Estimated by a model fitted to DFT

Fe(111) on top of BiF3(101) by surrogate r2SCAN+rVV10 (remark: this method failed a lab check: work of separation) → separation work 1.46 J/m²
Pm-3m LaSn3(100) on P21/m Ir4Si5(100) by surrogate r2SCAN+rVV10 → separation work 2.07 J/m²
I4/m Nb5Se4(100) on P42/mnm Bi2MgO6(110) by surrogate r2SCAN+rVV10 (remark: this method failed a lab check: work of separation) → separation work 2.01 J/m²
Pt(111)/N-terminated Ta2N(0001) by surrogate r2SCAN+rVV10 (remark: this method has passed no lab check, and failed one on pairs that react) → ideal work of separation (W_sep) 2.52 J/m²
Ta2AlC(0001) on top of CoGa(110) by surrogate r2SCAN+rVV10 → separation work 4.73 J/m²
P-421c Pd4Se(001) on Im-3m Cs(110) by surrogate r2SCAN+rVV10 → separation work 1.42 J/m²
CuMnAs(100) on top of TiW(100) [bcc (100)] by surrogate r2SCAN+rVV10 → separation work 3.26 J/m²
YGe(010) on top of Te(10-10) by surrogate r2SCAN+rVV10 (remark: this method failed a lab check: work of separation) → separation work 1.6 J/m²